# A fitted model's guesses for known or invented materials

Calculations on Sr2LaO3 in P4/nmm with ML-r2SCAN+rVV10 yield a modulus of elasticity of 155 GPa. Calculations on GaFe5Bi2As2O17 in Cm with ML-r2SCAN+U yield a modulus of elasticity of 168 GPa. With ML-r²SCAN, we obtain for CaYMg6 in P4/mmm a modulus of elasticity of 50 GPa. Calculations on La2EuBe2Zn5P2 in Pnma with ML-GGA-PBEsol yield a modulus of elasticity of 125 GPa. With ML-r²SCAN, we obtain for CsCuPtS3 in C2/m a modulus of elasticity of 40.6 GPa. With ML-r²SCAN, we obtain for Nb5Zn2 in I4/mmm a modulus of elasticity of 118 GPa. With ML-r2SCAN+rVV10, we obtain for Sr3Ti2O7 in P6422 a modulus of elasticity of 206 GPa. With ML-r²SCAN, we obtain for Ca2LaAg6Pt18 in P3m1 a modulus of elasticity of 166 GPa. With ML-r²SCAN, we obtain for SrCrNiP2 in I-4m2 a modulus of elasticity of 108 GPa. With ML-r²SCAN, we obtain for Mg2AlTi9N12 in P-3m1 a modulus of elasticity of 486 GPa. Calculations on Ti7Al2Fe16CuB10 in P-62m with ML-r²SCAN yield a modulus of elasticity of 380 GPa. With ML-r²SCAN, we obtain for MgLaYZrO6 in P21 a modulus of elasticity of 208 GPa. With ML-r²SCAN, we obtain for WMoRh2 in Pmm2 a modulus of elasticity of 387 GPa. With ML-r²SCAN, we obtain for Ba3AlP3 in P21/c a modulus of elasticity of 50 GPa. Calculations on Li16Zn8Al16Se37Te2 in P1 with ML-r2SCAN+rVV10 yield a modulus of elasticity of 54 GPa. Calculations on Ca6N3IBr2 in P-3m1 with ML-r²SCAN yield a modulus of elasticity of 95 GPa. Calculations on Mn2NbN2 in C2/m with ML-r²SCAN yield a modulus of elasticity of 215 GPa. Calculations on NiAg6Zn in Pm-3n with ML-r²SCAN yield a modulus of elasticity of 86 GPa. Calculations on BaLa2Si2Se2 in R-3m with ML-r²SCAN yield a modulus of elasticity of 83 GPa. Calculations on La3BiAu2 in Cmmm with ML-r²SCAN yield a modulus of elasticity of 48.2 GPa. With ML-r²SCAN, we obtain for ZnPtN in P4/mmm a modulus of elasticity of 160 GPa. With ML-r²SCAN, we obtain for Mg8Au2Ge in Immm a modulus of elasticity of 68 GPa. Calculations on Rb12ScBi3Sb8 in P1 with ML-r2SCAN+rVV10 yield a modulus of elasticity of 17.8 GPa. With ML-r²SCAN, we obtain for AgAsOS in P21 a modulus of elasticity of 20.8 GPa.